Estimates for ideal, clean interfaces

[ML-estimated r2SCAN+rVV10] trigonal Co2AlSi2 (0001)/trigonal Ti6O (0001): work of separation = 4.4 J/m2
[ML-estimated r2SCAN+rVV10] tetragonal MnGa (001)/orthorhombic Pd3S (001): work of separation = 3.5 J/m2
[ML-estimated r2SCAN+rVV10] tetragonal ZrSiSe (001)/orthorhombic NbB (001): work of separation = 1.4 J/m2
[ML-estimated r2SCAN+rVV10] L12 VRh3 (110)/cubic Cu3VS4 (110) (remark: this method failed a lab check: work of separation): work of separation = 2.8 J/m2
[ML-estimated r2SCAN+rVV10] Pd(001) on CoSi2(110) (fluorite structure) (remark: this method has passed no lab check, and failed one on pairs that react): work of separation = 4.2 J/m2
[ML-estimated r2SCAN+rVV10] tetragonal ZnGeAs2 (101)/orthorhombic KAs (010): work of separation = 0.5 J/m2
[ML-estimated r2SCAN+rVV10] Pnma SrSnO3(010) on Cmcm AgCuS(010): work of separation = 1 J/m2
[ML-estimated r2SCAN+rVV10] Fe(110) on LiGaO2(010) (β-NaFeO2 structure) (remark: this method failed a lab check: a work of adhesion's change between two substrates): work of separation = 2 J/m2
[ML-estimated r2SCAN+rVV10] orthorhombic AlGaN2 (010) [wurtzite (10-10)]/tetragonal PtS (112): work of separation = 1.7 J/m2
[ML-estimated r2SCAN+rVV10] Pm-3m LiTl(110) on Pnma Bi2S3(100) (remark: this method failed a lab check: work of separation): work of separation = 0.7 J/m2
[ML-estimated r2SCAN+rVV10] rhombohedral SbI3 (0001)/rhombohedral RbLuSe2 (0001): work of separation = 0.3 J/m2
[ML-estimated r2SCAN+rVV10] W (110)/VN (110) (rock salt type) interface (remark: this method has passed no lab check, and failed one on pairs that react): work of separation = 4.5 J/m2
[ML-estimated r2SCAN+rVV10] L21 Co2MnGe (110)/fluorite-type PtIn2 (111): work of separation = 2.2 J/m2
[ML-estimated r2SCAN+rVV10] bct Pa (101)/tetragonal TaO2 (100): work of separation = 3.2 J/m2
[ML-estimated r2SCAN+rVV10] monoclinic NbAs2 (10-1)/β′-TaRu (110): work of separation = 3.4 J/m2
[ML-estimated r2SCAN+rVV10] NiAl (110)/Ca-terminated CaTiO3 (010) (orthorhombic perovskite type) interface (remark: this method failed a lab check: a work of adhesion's change between two substrates): work of separation = 1 J/m2